Estimates, from a fitted model

At room temperature the ML-estimated fundamental band gap of TlInO2 is approximately 2.3 electronvolts.
At room temperature the ML-estimated thermal conductivity of tetragonal yttrium vanadium selenide (YVSe$_{4}$) (I4$_{1}$/amd, no. 141) is approximately 1.5 W/(m K).
At room temperature the ML-estimated linear expansion coefficient of Li3InCN is approximately 22.9 10⁻⁶ K⁻¹.
At room temperature the ML-estimated ΔH_f of calcium magnesium nitride (Ca$_{2}$MgN$_{2}$) is approximately -0.86 eV/atom.
At room temperature the ML-estimated elastic constant C12 of FeCuI$_{3}$O$_{10}$ is approximately 15.2 GPa.
At room temperature the ML-estimated ΔH_f of intermetallic Al$_{3}$CdPt$_{4}$ is approximately -0.93 eV/atom.
At room temperature the ML-estimated volume per atom of CaMnSO is approximately 17.71 Å³ per atom.
At room temperature the ML-estimated Debye temperature of intermetallic AlAu$_{3}$ is approximately 169 K.
At room temperature the ML-estimated thermal conductivity of sodium strontium fluoride (NaSrF$_{3}$) is approximately 4.2 W/(m K).
At room temperature the ML-estimated fundamental band gap of zinc gallium tin oxide (Zn$_{4.14}$GaSn$_{0.86}$O$_{7}$) is approximately 3.1 electronvolts.
At room temperature the ML-estimated fundamental band gap of potassium rubidium selenide (K$_{1.85}$Rb$_{0.15}$Se) is approximately 2.2 electronvolts.
At room temperature the ML-estimated maximum zone-centre phonon frequency of CoEuO3 is approximately 628 cm⁻¹.